{"formula": "amorphous Si80Mo20 oxynitride with 17% N", "xc": "ML-r2SCAN", "remark": "a learned potential made the glass", "εs": 6.04}
{"formula": "amorphous Al48Y41Ti11 oxide", "xc": "ML-r2SCAN", "remark": "a learned potential made the glass", "εs": 14.4}
{"formula": "amorphous Ta39Te61", "xc": "ML-r2SCAN", "remark": "a learned potential made the glass", "εs": 19.9}
{"formula": "amorphous Sb55Se45", "xc": "ML-r2SCAN", "remark": "a learned potential made the glass", "εs": 34.4}
{"formula": "melt-quenched amorphous Si₀.₅La₀.₃₄Hf₀.₁₆Ox", "xc": "ML-r2SCAN", "remark": "a learned potential made the glass", "εs": 12.4}
{"formula": "melt-quenched amorphous Al₀.₆₇B₀.₂₇Ti₀.₀₆Ox", "xc": "ML-r2SCAN", "remark": "a learned potential made the glass", "εs": 7.7}
{"formula": "melt-quenched amorphous Al-La-O-N (cation ratio Al:La = 55:45, N/(N+O) = 0.5)", "xc": "ML-r2SCAN", "remark": "a learned potential made the glass", "εs": 19.5}
{"formula": "amorphous Sn77Ge13Zn10 oxide", "xc": "ML-r2SCAN", "remark": "a learned potential made the glass", "εs": 14.1}
{"formula": "melt-quenched amorphous Si-Zr-O-N (cation ratio Si:Zr = 78:22, N/(N+O) = 0.31)", "xc": "ML-r2SCAN", "remark": "a learned potential made the glass", "εs": 8.1}
{"formula": "melt-quenched amorphous Bi₀.₆₉Ba₀.₃₁Ox", "xc": "ML-r2SCAN", "remark": "a learned potential made the glass", "εs": 17.8}
{"formula": "melt-quenched amorphous Ga–As–Te–Se (32 at.% Ga, 19 at.% As, 16 at.% Te and 33 at.% Se)", "xc": "ML-r2SCAN", "remark": "a learned potential made the glass", "εs": 14.0}
{"formula": "melt-quenched amorphous Al₀.₇Ta₀.₁₆Si₀.₁₄Ox", "xc": "ML-r2SCAN", "remark": "a learned potential made the glass", "εs": 9.0}
{"formula": "melt-quenched amorphous Y₀.₅₄Ti₀.₂₇Zr₀.₁₉Ox", "xc": "ML-r2SCAN", "remark": "a learned potential made the glass", "εs": 21.8}
{"formula": "melt-quenched amorphous P₀.₄Y₀.₃₄Si₀.₂₆Ox", "xc": "ML-r2SCAN", "remark": "a learned potential made the glass", "εs": 7.8}
{"formula": "melt-quenched amorphous Sn₀.₃₁Si₀.₂₉Ga₀.₂₈In₀.₁₂Ox", "xc": "ML-r2SCAN", "remark": "a learned potential made the glass", "εs": 10.2}
{"formula": "amorphous Si58La29Mg13 oxynitride with 30% N", "xc": "ML-r2SCAN", "remark": "a learned potential made the glass", "εs": 13.0}
{"formula": "amorphous As50Sb8Se42", "xc": "ML-r2SCAN", "remark": "a learned potential made the glass", "εs": 14.4}
{"formula": "melt-quenched amorphous Ta₀.₄₉Zr₀.₂₅Si₀.₁₆Ga₀.₁Ox", "xc": "ML-r2SCAN", "remark": "a learned potential made the glass", "εs": 15.0}
{"formula": "melt-quenched amorphous Te₀.₅₄Si₀.₂₉W₀.₁₇Ox", "xc": "ML-r2SCAN", "remark": "a learned potential made the glass", "εs": 14.3}
{"formula": "melt-quenched amorphous W₀.₃₈Zr₀.₃Ta₀.₂₅Ge₀.₀₇Ox", "xc": "ML-r2SCAN", "remark": "a learned potential made the glass", "εs": 13.7}
{"formula": "amorphous Hf61Si24Zr15 oxide", "xc": "ML-r2SCAN", "remark": "a learned potential made the glass", "εs": 14.9}
{"formula": "melt-quenched amorphous Zr–H (53 at.% Zr and 47 at.% H, 1.790 g/cm3)", "xc": "ML-r2SCAN", "remark": "a learned potential made the glass", "εs": 15.3}
{"formula": "amorphous Zr59Ba41 oxide", "xc": "ML-r2SCAN", "remark": "a learned potential made the glass", "εs": 18.1}
{"formula": "melt-quenched amorphous Ta₀.₅₂Al₀.₂₆Hf₀.₂₂Ox", "xc": "ML-r2SCAN", "remark": "a learned potential made the glass", "εs": 15.3}